Rough figures, taken from calculations and perturbed at random

Task: estimate the approximate HSE06 result for a pair made of C replacing O and C replacing O in monoclinic HfO2 (remark: C_O–C_O(+8) may not be converged; the host may rearrange around C_O–C_O(+8); a level of C_O–C_O may be missing).
Answer: binding energy of the complex (positive if bound) for C_O (q = +4) + C_O (q = +4) → (C_O-C_O) (q = +8) -2.97 eV

Task: estimate the approximate r2SCAN result for Ta migration by the interstitial mechanism in GaN (P63mc) (wurtzite, charge +3) (remark: In r2SCAN a form with the displaced host atom further from the guest, or the host further rearranged, lies up to 0.2 eV below the lowest compact form).
Answer: migration energy barrier E_m parallel to the (0 0 1) plane 1.17 eV

Q: What does approximate HSE06 give for a pair made of P replacing Si and Zr replacing Si in α-quartz SiO2?
A: The binding energy of the complex (positive if bound) for P_Si (q = +1) + Zr_Si (q = 0) → (P_Si-Zr_Si) (q = +1) is 0.32 eV.

Task: estimate the approximate HSE06 result for a pair made of C replacing N and C replacing N in c-BN.
Answer: acceptor ionization energy (-1/0) 1.73 eV

Task: estimate the approximate HSE06 result for a pair made of Sn replacing Ga and Zn replacing Ga in beta-Ga2O3 (No. 12).
Answer: binding energy of the complex (positive if bound) for neutral defects 3.64 eV

Q: What does approximate HSE06 give for Sb migration by the interstitial mechanism in Al2O3 (C2/m) (θ-phase, charge -1)?
A: The E_m along [0 1 0] is 0.28 eV.